Predictions of a model fitted to DFT for known or invented materials:

## Al2Cu3GaSe4 [C222]
ML-HSE06 with spin-orbit coupling results
predicted band-gap energy: 1.1 eV

## LiZnInS3 [R3m, rhombohedral]
ML-DFT-HSE06 results
predicted band-gap energy: 2.7 eV

## BeGaAlSe4 [I-4, tetragonal]
ML-QSGW results
predicted band-gap energy: 4.1 eV

## KGdFe2MoPtO8 [I-4, tetragonal]
ML-DFT-HSE06 results
predicted band-gap energy: 1.4 eV

## KZn9Al2 [I4_1/amd, tetragonal]
ML-DFT-HSE06 results
predicted band-gap energy: 0.0 eV

## La3Sc9Cu4Te6 [C2/m, monoclinic]
ML-DFT-HSE06 results
predicted band-gap energy: 0.0 eV

## KAgLaBr5 [C2/c]
ML-DFT-HSE06 results
predicted band-gap energy: 4.5 eV

## Pt9ZnAl17 [I-4m2]
ML-DFT-HSE06 results
predicted band-gap energy: 0.0 eV

## Cs2Li2ZrSe4 [P4_2/mcm, tetragonal]
ML-DFT-HSE06 results
predicted band-gap energy: 3.4 eV

## TlScF4 [Cmcm]
ML-DFT-HSE06 results
predicted band-gap energy: 5.7 eV

## PbHClF2 [P2_1/m, monoclinic]
ML-DFT-HSE06 results
predicted band-gap energy: 5.1 eV

## Ca2Ag4Ga3 [Cmce]
ML-DFT-HSE06 results
predicted band-gap energy: 0.0 eV

## Na8In11 [R-3c, rhombohedral]
ML-DFT-HSE06 results
predicted band-gap energy: 0.0 eV

## Li3Bi3Te4Se2 [Cc, monoclinic]
ML-HSE06 with spin-orbit coupling results
predicted band-gap energy: 0.9 eV

## RbMoTaO6 [Imma]
ML-DFT-HSE06 results
predicted band-gap energy: 3.5 eV

## KCu2PSe4 [Cm, monoclinic]
ML-DFT-HSE06 results
predicted band-gap energy: 1.6 eV

## Mg2GaHO4 [Pbam, orthorhombic]
ML-DFT-HSE06 results
predicted band-gap energy: 5.6 eV

## Pb2BeSn2O7 [P4_2/mnm, tetragonal]
ML-DFT-HSE06 results
predicted band-gap energy: 3.2 eV

## MgRuZn [P4/nmm, tetragonal]
ML-DFT-HSE06 results
predicted band-gap energy: 0.0 eV

## LiMg10Zn6RuO18 [P1]
ML-DFT-HSE06 results
predicted band-gap energy: 2.3 eV

## LiGeC [P-3m1]
ML-DFT-HSE06 results
predicted band-gap energy: 0.0 eV

## Mg2ZnHgSe2S2 [I4/mmm, tetragonal]
ML-DFT-HSE06 results
predicted band-gap energy: 1.3 eV

## Rb8Gd3Y4TmO16 [P-3m1, trigonal]
ML-HSE06+D3 results
remark: 4f levels left out
predicted band-gap energy: 4.8 eV

## AgAu3Sc4O8 [P-1, triclinic]
ML-DFT-HSE06 results
predicted band-gap energy: 3.0 eV